MoCo3 (space group Pm-3m) was studied in ML-r²SCAN (remark: without LO-TO splitting), where its highest zone-center phonon equals 258 cm⁻¹.

monoclinic C$_2$H$_3$MnN$_9$O (space group P2$_1$/c) was studied in ML-r2SCAN+rVV10 (remark: without LO-TO splitting), where its highest zone-center phonon equals 3372 cm⁻¹.

orthorhombic CrMnAsF (space group Pmmn) was studied in ML-r²SCAN (remark: without LO-TO splitting), where its highest zone-center phonon equals 339 cm⁻¹.

Within ML-r²SCAN, orthorhombic chromium iron phosphide (CrFeP) (space group Pnma) (remark: without LO-TO splitting) is found to have a highest zone-center phonon of 454 cm⁻¹.

monoclinic Cs$_{18}$Gd$_2$GeTe$_{11}$O$_3$ (space group C2/m) was studied in ML-r²SCAN (remark: without LO-TO splitting), where its highest zone-center phonon equals 420 cm⁻¹.

Within ML-r2SCAN+rVV10, triclinic copper hafnium iodide (Cu$_2$HfI$_6$) (space group P1) (remark: without LO-TO splitting) is found to have a highest zone-center phonon of 193 cm⁻¹.

Within ML-r2SCAN+U, monoclinic Ca$_6$Ga$_3$BO$_{12}$ (space group C2) (remark: without LO-TO splitting) is found to have a highest zone-center phonon of 1038 cm⁻¹.

Within ML-r²SCAN, Sr2Te2PdSe4 (space group P3) (remark: without LO-TO splitting) is found to have a highest zone-center phonon of 227 cm⁻¹.